ML-r²SCAN gives La5Ti5N8 (P321) a ΔH$_f$ of -1.58 eV per atom.